boron magnesium silicon aluminum oxide glass (B0.63Mg0.18Si0.13Al0.06O1.475); ML-r2SCAN with HSE06's shift (remark: a learned potential made the glass; this method failed a lab check); predicted Tauc gap: 7.20 eV